Estimates for ideal, clean interfaces

When Al(001) on TiSi2(010) (C49 structure) is calculated with ML-predicted r2SCAN+rVV10 (remark: this method has passed no lab check, and failed one on pairs that react), the work of separation is 2.66 J/m².

When a tetragonal niobium tetratelluride (111)/tetragonal tin(110) junction is calculated with ML-predicted r2SCAN+rVV10, the work of separation is 0.73 J/m².

When a body-centered cubic tungsten(111)/cubic barium sulfide (100) junction is calculated with ML-predicted r2SCAN+rVV10 (remark: this method failed a lab check: work of separation), the work of separation is 1.27 J/m².

When a tetragonal K<sub>2</sub>HgO<sub>2</sub>(110)/orthorhombic silver(III) oxide (010) junction is calculated with ML-predicted r2SCAN+rVV10, the work of separation is 1.75 J/m².

We ran ML-predicted r2SCAN+rVV10 on a wolframite-type zinc tungstate (110)/rhombohedral yttrium oxyfluoride (0001) junction and found that its work of separation is 0.63 J/m².

When Fm-3m VN(100) on Pm-3m Cu3Au(100) is calculated with ML-predicted r2SCAN+rVV10, the work of separation is 2.07 J/m².

When a hexagonal nickel antimonide (10-10)/cubic iridium(110) junction is calculated with ML-predicted r2SCAN+rVV10, the work of separation is 2.8 J/m².

When a hexagonal niobium nitride (10-10)/hexagonal cadmium(0001) junction is calculated with ML-predicted r2SCAN+rVV10, the work of separation is 1.04 J/m².

We ran ML-predicted r2SCAN+rVV10 on a Cu3Au-type HfIr<sub>3</sub>(100)/tetragonal trinickel phosphide (110) junction and found that its work of separation is 3.99 J/m².

When Pm-3m Ni3Si(100) on Immm K2PtS2(011) is calculated with ML-predicted r2SCAN+rVV10 (remark: this method failed a lab check: work of separation), the work of separation is 1.36 J/m².

We ran ML-predicted r2SCAN+rVV10 on a tetragonal PdHg(110)/hexagonal molybdenum ditelluride (0001) junction (remark: this method failed a lab check: work of separation) and found that its work of separation is 0.7 J/m².

We ran ML-predicted r2SCAN+rVV10 on a tetragonal PaAs<sub>2</sub>(001)/hexagonal PtSn(10-10) junction and found that its work of separation is 1.07 J/m².